Properties predicted by machine learning (not first-principles results):

When the (103) surface of SrSc2FeS5 (I4/mcm) is calculated with ML-RPBE, the E_ads of CO (RPBE) is -0.58 eV. When the Al0.8125Ga0.1875As0.75P0.25/In0.4375Ga0.5625As heterojunction, coherently strained to (001)-oriented MgS is calculated with ML-HSE06 + spin-orbit coupling (remark: this method failed a lab check), the conduction band offset of In0.4375Ga0.5625As with respect to Al0.8125Ga0.1875As0.75P0.25 is -0.42 eV. When Os2VHf (Fm-3m, #225) is calculated with ML-r2SCAN meta-GGA, the plasma energy ħω_p is 4.08 eV. We ran ML-r2SCAN with HSE06 band edges on Sr on Ag's site in AgAlS2 (I-42d) (in the growth that favours it most) (remark: further charges may be stable) and found that its defect formation energy at mid-gap is 1.49 eV. We ran ML-r2SCAN+U+rVV10 on NiI2O6(01-11) (P3, #143) and found that its E_vac − E_VBM is 6.71 eV. When a Fe-on-Ta substitution (Fe_Ta) in TaCs5O5 (C2/m, #12) is calculated with ML-DD-RSH-CAM (remark: further charges may be stable), the acceptor ionization energy (0/−) is 2.41 eV. When the cadmium telluride/InAs0.875Sb0.125 heterojunction, coherently strained to (001)-oriented MgTe is calculated with ML-HSE06 + spin-orbit coupling (remark: this method failed a lab check), the conduction band offset of InAs0.875Sb0.125 with respect to CdTe is -1.12 eV. When a cubic rubidium fluoride (100)/half-Heusler ZrCoBi(110) junction is calculated with ML-r2SCAN+rVV10 with HSE06 band edges, the valence band offset of RbF with respect to ZrCoBi is -6.04 eV.